Machine-learning estimates, not calculations

Task: estimate the surrogate r²SCAN+rVV10 result for lithium antimonide (100) covered by praseodymium oxybromide (001).
Answer: work of separation W$_{sep}$ 0.3 J/m²